Compound; Space group; Case; Functional; Defect formation energy [eV]
YMg2AlCr2S8; R-3m, rhombohedral; neutral V_{Y}, Y-rich growth conditions; ML-r²SCAN; 8.05
RbNbTeO6; P312, trigonal; neutral V_{O}, O-rich growth conditions; ML-r²SCAN; 2.11
TbCuTe2 (terbium copper telluride); P-1, triclinic; neutral V_{Cu}, Cu-rich growth conditions; ML-r2SCAN+rVV10; -0.03
dititanium nitride; P-3m1, trigonal; neutral V_{N}, N-rich growth conditions; ML-r²SCAN; 4.32
BiCuTe2 (bismuth copper telluride); P3m1, trigonal; neutral V_{Cu}, Cu-rich growth conditions; ML-r2SCAN+rVV10; -0.09
Ag8Cd4Si4TeS15; Cm, monoclinic; neutral V_{S}, S-rich growth conditions; ML-r²SCAN; 2.06
Nb5Al2C3; R-3m; neutral Al vacancy, Al-rich; ML-r²SCAN; 3.06
Sc3Ti3Mn5Si (scandium titanium manganese silicide); Cmm2, orthorhombic; neutral V_{Mn}, Mn-rich growth conditions; ML-r²SCAN; 1.66
Sr2Sb12Au7; P-6, hexagonal; neutral V_{Sb}, Sb-rich growth conditions; ML-r²SCAN; 0.31
YFeSi (yttrium iron silicide); P4/nmm, tetragonal; neutral V_{Si}, Si-rich growth conditions; ML-r²SCAN; 3.30
Sc2Ir3Si; P63/mmc; neutral Sc vacancy, Sc-rich; ML-r²SCAN; 3.66
Mg46N31H3; P1; neutral N vacancy, N-rich; ML-r²SCAN; 2.07
Ti2Cu3As3PtO15; Pnnm, orthorhombic; neutral V_{O}, O-rich growth conditions; ML-r²SCAN; 1.80
SrSn2P2 (strontium tin phosphide); R-3m, rhombohedral; neutral V_{P}, P-rich growth conditions; ML-r2SCAN+rVV10; 2.50
CePt2O4; I41/a; neutral O vacancy, O-rich; ML-r²SCAN; 3.26
intermetallic Hf4Pt4PdNi3; P-43m, cubic; neutral V_{Hf}, Hf-rich growth conditions; ML-r²SCAN; 3.47